Estimates for ideal, clean interfaces

BaSnO₃(100) [Pm3̄m]/InGaAs₂(100) [P4̄m2] [zincblende (110)] junction by surrogate r²SCAN+rVV10 -> ideal work of separation 1.05 J/m2
IrGe(101) [Pnma]/PdHg(111) [P4/mmm] junction by surrogate r²SCAN+rVV10 -> ideal work of separation 2.4 J/m2
Ru(0001) in contact with Ti₂N(111) by surrogate r²SCAN+rVV10 (remark: this method has passed no lab check, and failed one on pairs that react) -> ideal work of separation 4.02 J/m2
NbSe₂(0001) [P6₃/mmc]/IrGe(001) [Pnma] junction by surrogate r²SCAN+rVV10 -> ideal work of separation 1.06 J/m2
Ir₃Si₄(100) [Pnma]/ZrSi(010) [Cmcm] junction by surrogate r²SCAN+rVV10 -> ideal work of separation 2.77 J/m2
TiTc(111) [Pm3̄m]/ThTe(110) [Pm3̄m] junction by surrogate r²SCAN+rVV10 -> ideal work of separation 3.2 J/m2
P63/mmc Ti2AlC(0001) on P6/mmm SrAg5(10-10) by surrogate r²SCAN+rVV10 -> ideal work of separation 2.82 J/m2
LaTe(100) [Fm3̄m]/SrMg(110) [Pm3̄m] junction by surrogate r²SCAN+rVV10 -> ideal work of separation 0.79 J/m2
Fm-3m Ni(110) on Pna21 BiInO3(100) by surrogate r²SCAN+rVV10 (remark: this method failed a lab check: work of separation) -> ideal work of separation 1.87 J/m2
Fm-3m SnTe(111) on R-3m NaLuS2(0001) by surrogate r²SCAN+rVV10 -> ideal work of separation 0.62 J/m2
Pd₂₀Te₇(011̄2) [R3̄]/TiAl₃(001) [I4/mmm] junction by surrogate r²SCAN+rVV10 -> ideal work of separation 3.33 J/m2
LaTaO₄(100) [P2₁/c]/BeTe(110) [F4̄3m] junction by surrogate r²SCAN+rVV10 -> ideal work of separation 1.06 J/m2